crystal; symmetry; system; theory; energy required to interchange two atoms on nearby lattice sites [eV]
nickel tin selenide Ni2SnSe3; No. 4; Ni–Se antisite pair, charge: 0; ML-r2SCAN; 3.1
Ca5Fe4Co6Sb6N4; No. 4; Co–Ca antisite pair, charge: 0; ML-r2SCAN+rVV10; 2.9
niobium silicide Nb3Si; No. 223; Nb–Si antisite pair, charge: 0; ML-r2SCAN; 0.9
Mg-In compound Mg3In; No. 123; In–Mg antisite pair, charge: 0; ML-r2SCAN; 0.3
MoTiSi; Pnma; Ti and Si on each other's sites, charge: 0; ML-r2SCAN; 3.1
SCoC2; No. 9; Co–S antisite pair, charge: 0; ML-r2SCAN; 4.0
lead tin telluride Pb3SnTe4; No. 123; Pb–Sn antisite pair, charge: 0; ML-r2SCAN+rVV10; 0.0
Ho3Pt2Zn9; Immm; Zn and Pt on each other's sites, charge: 0; ML-r2SCAN; 0.2
Hf8Zr4C3N; No. 65; Hf–Zr antisite pair, charge: 0; ML-r2SCAN; 0.1
magnesium selenide MgSe2; No. 149; Se–Mg antisite pair, charge: 0; ML-r2SCAN; 3.5
Ca3AlSb3; Cmce; Al and Ca on each other's sites, charge: 0; ML-r2SCAN+rVV10; 2.5
yttrium palladium phosphide YPd4P12; No. 204; Pd–Y antisite pair, charge: 0; ML-r2SCAN; 2.8
lanthanum zinc tin oxide La2ZnSnO6; No. 14; O–Sn antisite pair, charge: 0; ML-r2SCAN; 9.1
lanthanum nickel silicide LaNi5Si3; No. 63; Ni–Si antisite pair, charge: 0; ML-r2SCAN; 1.7
Y-Au-Zn compound YAu4Zn3; No. 166; Au–Y antisite pair, charge: 0; ML-r2SCAN; 1.4
gallium titanium sulfide GaTi3S4; No. 221; Ti–Ga antisite pair, charge: 0; ML-r2SCAN; 0.6